Machine-learning estimates for materials that may not exist (not simulated directly):

We ran ML-RPBE on the (311) surface of GeIrO4 in Pmma and found that its ΔE_Cl (RPBE) is -0.02 eV.

We ran an ML model of the study of adsorption in HSE06 (starting from r2SCAN's structures) on MoGaAl₄(111) surface in No. 20 and found that its S adsorption energy (HSE06) is -1.94 eV.